| Formula | Space group | Functional | Poisson ratio |
|---|---|---|---|
| La2Rh2Ga | C2/c | ML-r²SCAN | 0.386 |
| Sc9Ti12Te2Pd3C14 | No. 11 | ML-r²SCAN | 0.271 |
| Yb9Sc3Ga12Ge4 | No. 157 | ML-r²SCAN | 0.198 |
| Sc2RhCuIn4 | No. 38 | ML-r²SCAN | 0.327 |
| Ta5Pd2 | I4/mmm | ML-r²SCAN | 0.364 |
| Be3PN | No. 221 | ML-r²SCAN | 0.183 |
| Mg8C3NAu4 | No. 166 | ML-r²SCAN | 0.315 |
| La5RhS4 | I4/mmm | ML-r2SCAN+rVV10 | 0.293 |
| CoSe(SeH) | No. 31 | ML-r²SCAN | 0.232 |
| Ru3IrO8 | No. 71 | ML-r²SCAN | 0.324 |
| MgOs2Si2 | No. 139 | ML-r²SCAN | 0.333 |
| Nb2PtAl | No. 123 | ML-r²SCAN | 0.361 |
| Ra2Sb | I4/mmm | ML-r2SCAN+rVV10 | 0.248 |
| strontium metavanadate | No. 162 | ML-r²SCAN | 0.349 |
| BaV8Co8O29 | No. 142 | ML-r2SCAN+U+rVV10 | 0.306 |
| UCo3Au3Ge2 | No. 129 | ML-r²SCAN | 0.391 |